# A fitted model's guesses for possibly hypothetical materials

BaAu2Sb2 in P4/nmm | ML-r2SCAN | permittivity at 633 nm (ε2) 16.1
SrYPt4Al4 in P4mm | ML-r2SCAN | permittivity at 633 nm (ε2) 12.4
La2Pd4ZnN3 in I4/mmm, tetragonal | ML-r2SCAN | permittivity at 633 nm (ε2) 10.3
Al3Zn3N in Fd-3m, cubic | ML-r2SCAN | permittivity at 633 nm (ε2) 35.1
U2RuRh3As4 in C2, monoclinic | ML-r2SCAN | permittivity at 633 nm (ε2) 22.3
Sr5ZrTa5AgIr6 in F-43m, cubic | ML-r2SCAN | permittivity at 633 nm (ε2) 16.4
Mg2Sc2MnNb2N4 in P4/mmm, tetragonal | ML-r2SCAN | permittivity at 633 nm (ε2) 10.5
Zr3Co2Zn3 in P-62m, hexagonal | ML-r2SCAN | permittivity at 633 nm (ε2) 23.0
Sr9La4Y3Ga13Co4 in C2221 | ML-r2SCAN | permittivity at 633 nm (ε2) 19.2
Mg18AlGa2GePt2 in Amm2, orthorhombic | ML-r2SCAN | permittivity at 633 nm (ε2) 25.8
Pd2Te in Pnma, orthorhombic | ML-r2SCAN | permittivity at 633 nm (ε2) 14.4
SrPdVPt2 in I-4m2, tetragonal | ML-r2SCAN | permittivity at 633 nm (ε2) 18.6